{"compound": "AsPO5", "space_group": "C2/c", "method": "ML-DFT (r2SCAN)", "predicted smallest direct gap [eV]": 3.52}
{"compound": "Tl3Ge2Br7", "space_group": "P21/c, no. 14", "method": "ML-r²SCAN+rVV10", "predicted smallest direct gap [eV]": 2.33}
{"compound": "YCrPt5Co11O48", "space_group": "Cm, no. 8", "method": "ML-hybrid DFT (HSE06)", "predicted smallest direct gap [eV]": 1.44}
{"compound": "KLaNb2O7", "space_group": "P4/mmm, no. 123", "method": "ML-GW (G0W0 from r²SCAN)", "predicted smallest direct gap [eV]": 3.95}
{"compound": "Pd(GeO3)(OH)", "space_group": "P63/m, no. 176", "method": "ML-hybrid DFT (HSE06)", "predicted smallest direct gap [eV]": 2.06}
{"compound": "K2Ge(OH)6", "space_group": "R-3, no. 148", "method": "ML-DFT (r2SCAN)", "predicted smallest direct gap [eV]": 5.15}
{"compound": "ScAsO3", "space_group": "C2/c, no. 15", "method": "ML-DFT (r2SCAN)", "predicted smallest direct gap [eV]": 4.06}
{"compound": "AgCrF4", "space_group": "P21/c, no. 14", "method": "ML-hybrid DFT (HSE06)", "predicted smallest direct gap [eV]": 3.71}
{"compound": "SrCo4(TeO3)4Cl2", "space_group": "C2/c, no. 15", "method": "ML-r²SCAN+U+rVV10", "predicted smallest direct gap [eV]": 3.25}
{"compound": "Bi2NbO5", "space_group": "Cc, no. 9", "method": "ML-DFT (r2SCAN)", "predicted smallest direct gap [eV]": 0.58}
{"compound": "LaNdTi2O7", "space_group": "Imma, no. 74", "method": "ML-DFT (r2SCAN)", "remark": "4f levels left out", "predicted smallest direct gap [eV]": 2.99}
{"compound": "Ca2La3NpN6", "space_group": "C2/m, no. 12", "method": "ML-DFT (r2SCAN)", "predicted smallest direct gap [eV]": 0.43}
{"compound": "Ba2CoUO6", "space_group": "Fm-3m, no. 225", "method": "ML-r²SCAN+U", "predicted smallest direct gap [eV]": 2.03}
{"compound": "CaCdIn(OK)S3", "space_group": "R-3m, no. 166", "method": "ML-HSEsol", "predicted smallest direct gap [eV]": 2.77}
{"compound": "MgMnC2S6", "space_group": "R3, no. 146", "method": "ML-hybrid DFT (HSE06)", "predicted smallest direct gap [eV]": 3.02}
{"compound": "Rb2AgSbI6", "space_group": "P21/c, no. 14", "method": "ML-r²SCAN+rVV10", "predicted smallest direct gap [eV]": 1.73}
{"compound": "ZnLaGdO4", "space_group": "P3m1", "method": "ML-DFT (r2SCAN)", "predicted smallest direct gap [eV]": 3.50}
{"compound": "LaTh2NbO8", "space_group": "I-42m, no. 121", "method": "ML-hybrid DFT (HSE06)", "predicted smallest direct gap [eV]": 5.38}
{"compound": "SrCuMo2O8", "space_group": "P-1", "method": "ML-DFT (r2SCAN)", "predicted smallest direct gap [eV]": 1.44}
{"compound": "Na2USn2Se6", "space_group": "C2/m, no. 12", "method": "ML-hybrid DFT (HSE06)", "predicted smallest direct gap [eV]": 1.07}
{"compound": "Ca4Th2ZrTiSe12", "space_group": "P-1", "method": "ML-DFT (r2SCAN)", "predicted smallest direct gap [eV]": 1.10}
{"compound": "PtInS4", "space_group": "P-1, no. 2", "method": "ML-r²SCAN+rVV10", "predicted smallest direct gap [eV]": 0.76}
{"compound": "Ba4ZnAg3F13", "space_group": "C2/c, no. 15", "method": "ML-DFT (r2SCAN)", "predicted smallest direct gap [eV]": 2.96}
{"compound": "Ca2Ni2Te2IrO12", "space_group": "P1, no. 1", "method": "ML-hybrid DFT (HSE06)", "predicted smallest direct gap [eV]": 1.82}
{"compound": "Y3Au3Sb4", "space_group": "I-43d, no. 220", "method": "ML-hybrid DFT (HSE06)", "predicted smallest direct gap [eV]": 1.11}
{"compound": "gadolinium niobate (GdNbO4)", "space_group": "P43212, no. 96", "method": "ML-hybrid DFT (HSE06)", "predicted smallest direct gap [eV]": 5.29}
{"compound": "PbSiS4", "space_group": "P2/c", "method": "ML-r²SCAN+rVV10", "predicted smallest direct gap [eV]": 1.17}
{"compound": "ZrPaCu4Te4Pb2Se4", "space_group": "P-1, no. 2", "method": "ML-DFT (r2SCAN)", "predicted smallest direct gap [eV]": 0.62}
{"compound": "C17H15N7O", "space_group": "P-1, no. 2", "method": "ML-r²SCAN+rVV10", "predicted smallest direct gap [eV]": 2.89}
{"compound": "SrY2AgBi3Te9", "space_group": "C2, no. 5", "method": "ML-r²SCAN+rVV10", "predicted smallest direct gap [eV]": 1.24}
{"compound": "PTiSiO5", "space_group": "C2/c, no. 15", "method": "ML-r²SCAN+U", "predicted smallest direct gap [eV]": 2.11}
{"compound": "LaFePbO5", "space_group": "C2/c", "method": "ML-hybrid DFT (HSE06)", "predicted smallest direct gap [eV]": 2.53}